ML estimates (not first-principles results):

Within ML-r²SCAN, Na2Zn2NiTeO8 (space group P3) is found to have a hole mass of 9 m_e.